monolayer SnS supported on AuIn₂(111) by ML-r2SCAN+rVV10 with HSE06 band edges (remark: this method failed a lab check) -> n-type Schottky barrier height 0.83 eV
β-Al₀.₇₅In₀.₅Ga₀.₇₅O₃/β-Al₁.₅Ga₀.₅O₃ heterostructure on a (010) β-Ga₂O₃ substrate by an ML model of a dielectric-dependent hybrid with spin–orbit coupling (remark: this method failed a lab check) -> CBM of β-Al₁.₅Ga₀.₅O₃ relative to β-Al₀.₇₅In₀.₅Ga₀.₇₅O₃ 1.52 eV
a-Si–La–Mg–O–N (29.5 at.% Si, 6 at.% La, 2.3 at.% Mg, 46 at.% O and 16.2 at.% N) by an ML model of a learned potential -> mass per unit volume 3.29 g cm⁻³
Au3VSe4 [P4/mmm] by ML-r2SCAN+rVV10 -> B_0 35.3 GPa
NaI(100) (Fm3̄m) covered by ScRh₃(100) (Pm3̄m), fit 2 by ML-r2SCAN+rVV10 with HSE06 band edges (remark: this method failed a lab check) -> n-type Schottky barrier height 1.32 eV
Li2HfTl2HgS5 [C2/m] by ML-r2SCAN -> hole eff. mass 0.69 mₑ
Sc₄AuCSb [Cmcm, No. 63] by ML-r2SCAN -> plasma frequency ω_p 1.32 eV
Nb₂MoRe₅N₁₂ [Cm, No. 8] by ML-r2SCAN -> B_0 249 GPa